Rough figures, taken from calculations and perturbed at random.

If you need the work per unit area to rigidly separate the interface for 1L-SnSe/TiN(110) (remark: the sheet didn't stay whole), approximate r²SCAN+rVV10 gives about 3.06 J/m2.
With exchange and correlation described by approximate DFT-r2SCAN, the unrelaxed W<sub>ad</sub> for crystalline NbW on amorphous ZrO2 with 4.5 O/nm² between them (remark: a learned potential made the glass) is about 3.4 J/m2.
In this work, the unrelaxed W<sub>ad</sub> for the amorphous ZrO<sub>2</sub>–TiW interface (remark: a learned potential made the glass) at the approximate DFT-r2SCAN level is 4.27 J/m2.
The table lists the approximate DFT-r2SCAN unrelaxed W<sub>ad</sub> for the amorphous HfO<sub>2</sub>–Nb<sub>3</sub>Ir interface (remark: a learned potential made the glass) as about 3.3 J/m2.
In the case of monolayer PdS2 on NbN(100) (remark: the sheet didn't stay whole), the work per unit area to rigidly separate the interface from approximate r²SCAN+rVV10 is about 3.3 J/m2.
For monolayer GaTe on Rh(111), the approximate r²SCAN+rVV10 work per unit area to rigidly separate the interface is about 1.53 J/m2.
The approximate DFT-r2SCAN unrelaxed W<sub>ad</sub> for the amorphous ZrO<sub>2</sub>–NbTi interface (remark: a learned potential made the glass) is about 4.07 J/m2.
Question: For monolayer MoSe2 on In(101), what is the work per unit area to rigidly separate the interface in approximate r²SCAN+rVV10? Answer: 0.26 J/m2.
Based on approximate r²SCAN+rVV10, the work per unit area to rigidly separate the interface for 1L-PtS<sub>2</sub>/Pb(100) is estimated at about 0.0 J/m2.
For the work per unit area to rigidly separate the interface for 1L-ZrSe<sub>3</sub>/TaC(100) (remark: the sheet didn't stay whole), the approximate r²SCAN+rVV10 value is about 1.59 J/m2.
Using approximate DFT-r2SCAN, we find that the unrelaxed W<sub>ad</sub> for largely disordered AuSr on amorphous HfSiO4 (remark: a learned potential made the glass) is 2.10 J/m2.
The approximate r²SCAN+rVV10 number for the work per unit area to rigidly separate the interface of monolayer PbI2 on TaN(110) (remark: the sheet didn't stay whole) is about 2.22 J/m2.
Applied to the amorphous ZrO<sub>2</sub>–crystalline PtRu interface, with 7 O/nm² at the interface (remark: a learned potential made the glass), approximate DFT-r2SCAN gives the unrelaxed W<sub>ad</sub> as about 1.5 J/m2.
Estimated work per unit area to rigidly separate the interface for monolayer GaS on PdBi2 (approximate r²SCAN+rVV10): 0.65 J/m2.
Question: For 1L-BiOCl/Bi(0001), what is the work per unit area to rigidly separate the interface in approximate r²SCAN+rVV10? Answer: about 0.52 J/m2.
